# A fitted model's guesses for materials that may not exist (not calculations)

crystal & space group & system & theory & heat of solution from its element [eV] \\
\hline
Nb & - & dilute V impurity & ML-r2SCAN & 0.25 \\
orthorhombic Sn & Cmce & dilute Ti impurity & ML-r²SCAN+rVV10 & 0.92 \\